crystal & functional & remark & n-type Schottky barrier [eV] \\
\hline
TiSb on ZnS(001) & ML-r²SCAN with HSE06 band edges & this method failed a lab check & 1.01 \\
RhSn2/AlAs (001) contact & ML-r²SCAN with HSE06 band edges & this method failed a lab check & 0.94 \\
Ti3Pt5/SiGe (100) contact & ML-r²SCAN with HSE06 band edges & this method failed a lab check & 0.70 \\
Pt3Zn/β-Ga2O3 (001) contact & ML-r²SCAN with HSE06 band edges & this method failed a lab check & 1.27 \\